Predictions of a model fitted to DFT for materials that may not exist (not calculations):

We ran ML-r²SCAN on triclinic La2SiO4(CO3) (space group P-1, #2) and found that its electronic part of the relative permittivity (ε_el) is 3.47. When Tl3Si/a-ZrO2 is calculated with ML-r²SCAN (remark: a learned potential made the glass), the work per unit area to separate the interface without relaxation is 0.47 J/m². When orthorhombic Y2PdAuSn4 (space group Amm2, #38) is calculated with ML-r²SCAN, the bulk elastic modulus is 82 GPa. We ran ML-r²SCAN+rVV10 on the (001) face of tetragonal tristrontium aluminate (Sr3Al2O6) (space group I4/mmm, #139) and found that its IP is 3.71 eV. When RhIr3Ga4 (space group P4/mmm) is calculated with ML-HSE06, the estimated bandgap energy is 0.00 eV. We ran ML-r²SCAN on tetragonal ScSbO4 (space group I41md, #109) and found that its hole effective mass is 1.89 m₀. We ran ML-r²SCAN on AlVO4 (space group R-3) and found that its electron effective mass is 9.9 m₀. When a-Al0.59Si0.28La0.13O1.64 is calculated with ML-r²SCAN (remark: a learned potential made the glass), the static relative permittivity ε_r is 9.1.